Approximate values from a learned model.

Crystal & Symmetry & System & Functional & Remark & Result \\
\hline
BaAlCuSe$_{3}$ & Cmcm, orthorhombic & - & ML-r²SCAN+rVV10 & - & electron effective mass m* 0.4 mₑ \\
Y$_{4}$CuTiFe$_{2}$(CN)$_{12}$ (10$\bar{1}$1) & R$\bar{3}$m, rhombohedral & - & ML-r2SCAN meta-GGA & - & surface formation energy 0.9 J/m² \\
Ti(0001) on a Sn-terminated CaSnO$_{3}$(010) (orthorhombic perovskite structure) substrate & - & - & ML-r²SCAN+rVV10 with HSE06 band edges & - & Schottky barrier height for electrons 0.6 eV \\
NbIBr3 & C2/m & - & ML-r²SCAN+rVV10 & - & hole effective mass m$_{p}$* 8 mₑ \\
K2Ni6BiTeS6 & R3 & (12-32) surface & ML-r2SCAN meta-GGA & - & E$_{vac}$ − E$_{F}$ 4.2 eV \\
Re3Ni & P63/mmc & - & ML-PBEsol + spin-orbit coupling & - & resistivity ρ at 300 K 23 micro-ohm cm \\
Hg3Cu12HoNd2 (110) surface & F-43m & - & ML-r2SCAN meta-GGA & - & E$_{vac}$ − E$_{F}$ 3.9 eV \\
AgTeSBr & P$\bar{1}$, triclinic & - & ML-r²SCAN+rVV10 & - & hole effective mass m$_{p}$* 1.0 mₑ \\
amorphous titanium-tantalum-silicon-oxygen (39 at.% Ti, 36 at.% Ta, 21 at.% Si and 4 at.% O, 2.655 g/cc) & - & - & ML-r²SCAN+rVV10 & a learned potential made the glass & E$_{form}$ -0.3 eV per atom \\
MgNi$_{3}$S$_{4}$ (100) & P2$_{1}$/c, monoclinic & - & ML-r²SCAN+U & - & surface formation energy 0.7 J/m² \\
Li$_{4}$Bi$_{2}$WO$_{10}$ & Pc, monoclinic & - & ML-HSE06 hybrid DFT & - & ε$_{∞}$ 4.4 \\
Sc$_{6}$RuSn$_{2}$ & P$\bar{6}$2m, hexagonal & - & ML-r2SCAN meta-GGA & - & plasma frequency ω$_{p}$ 2.0 eV \\